{"formula": "Ag3V2NbBa3Se12 (0 1 -1)", "sg": "#1", "xc": "ML-r²SCAN+rVV10", "valence band maximum below the vacuum level [eV]": 5.2}
{"formula": "Al2MgN2 (0001)", "sg": "#166", "xc": "ML-r²SCAN+rVV10", "valence band maximum below the vacuum level [eV]": 4.5}
{"formula": "Ca2GeS4 (1 0 0)", "sg": "#12", "xc": "ML-r²SCAN+rVV10", "valence band maximum below the vacuum level [eV]": 6.1}
{"formula": "HgLiBr3 (0 1 0)", "sg": "#11", "xc": "ML-r²SCAN+D4", "valence band maximum below the vacuum level [eV]": 7.2}
{"formula": "Be2GeO4 (0 1 0)", "sg": "#7", "xc": "ML-r²SCAN", "valence band maximum below the vacuum level [eV]": 7.6}
{"formula": "Au2FeCoO4 (0 1 0)", "sg": "#10", "xc": "ML-r²SCAN+U", "valence band maximum below the vacuum level [eV]": 5.0}
{"formula": "NbHfAlN4 (1 0 -1)", "sg": "#14", "xc": "ML-r²SCAN", "valence band maximum below the vacuum level [eV]": 4.9}
{"formula": "Fe4Sb2O9 (10-10)", "sg": "#150", "xc": "ML-r²SCAN+U+rVV10", "valence band maximum below the vacuum level [eV]": 6.0}